{"formula": "silver magnesium tin selenide (Ag₂MgSnSe₄)", "sg": "I-4, no. 82", "case": "point defect In_Sn", "xc": "ML-hybrid DFT (HSE06)", "remark": "further charges may be stable", "ε(+1/0) − Ev [eV]": 0.01}
{"formula": "Co–Fe–B amorphous alloy (79 at.% Co, 14 at.% Fe and 7 at.% B)", "xc": "ML-DFT (r2SCAN)", "remark": "a learned potential made the glass", "gravimetric density [g/cm³]": 8.52}
{"formula": "HfIn8GeSe9S2", "sg": "Pmn21", "xc": "ML-r2SCAN+rVV10 and PBEsol+U", "static k value": 14.3}
{"formula": "barium tin niobium oxide (Ba₆SnNb₄O₁₈)", "sg": "R-3m, no. 166", "case": "point defect Ti_Nb, in the growth limit that most favours this defect", "xc": "ML-r2SCAN with HSE06 band edges", "remark": "further charges may be stable", "formation energy for EF in the middle of the band gap [eV]": -0.59}
{"formula": "Li₂Mn₄Ru₃W₃O₁₈", "sg": "P1, no. 1", "xc": "ML-r2SCAN+U and HSE06", "static k value": 18.7}
{"formula": "a-BLiGaOx (B:Li:Ga = 72:17:11)", "xc": "ML-r2SCAN+rVV10", "remark": "a learned potential made the glass", "gravimetric density [g/cm³]": 2.35}
{"formula": "Mo₃W/amorphous ZrO₂ interface, with 2 interfacial O atoms per nm²", "xc": "ML-DFT (r2SCAN)", "remark": "a learned potential made the glass; this method failed a lab check", "gate electrode EWF [eV]": 4.06}
{"formula": "Au(111) on LiF(110) (rock salt structure)", "xc": "ML-r2SCAN+rVV10", "remark": "this method failed a lab check", "W_sep [J m-2]": 0.49}
{"formula": "rubidium potassium neptunium oxide (Rb₂KNpO₅)", "sg": "P4/m, no. 83", "xc": "ML-r2SCANh", "remark": "without LO-TO splitting", "highest optical phonon frequency at Γ [cm⁻¹]": 746}
{"formula": "gadolinium zinc oxide (Gd₂Zn₂O₅)", "sg": "Pbcn, no. 60", "xc": "ML-DFT (r2SCAN)", "ion-clamped dielectric constant": 4.33}
{"formula": "ScPd7", "sg": "Cmmm", "case": "(100) surface", "xc": "ML-DFT (r2SCAN)", "work function φ [eV]": 4.82}
{"formula": "Y₅Si₃–diamond(110) interface", "xc": "ML-r2SCAN with HSE06 band edges", "remark": "this method failed a lab check", "φBn [eV]": 4.15}
{"formula": "V₈N(210)/PbSe(110)", "xc": "ML-r2SCAN+rVV10 with HSE06 band edges", "remark": "this method failed a lab check", "φBn [eV]": -0.20}
{"formula": "ordered BaPd₃Sn₀.₅Ge₀.₅", "sg": "C2/m, no. 12", "xc": "ML-DFT (r2SCAN)", "enthalpy of formation [eV atom⁻¹]": -0.63}
{"formula": "Cd3Al3As5", "sg": "R-3c", "case": "(01-12) surface, from the bulk band edges", "xc": "ML-hybrid DFT (HSE06)", "ionisation energy [eV]": 5.20}
{"formula": "Zn2GaPN4", "sg": "Pmn21", "xc": "an ML model of a calculation of effective masses (r2SCAN on HSE06's structure, without spin-orbit coupling)", "direction-averaged hole mass [m_e]": 1.19}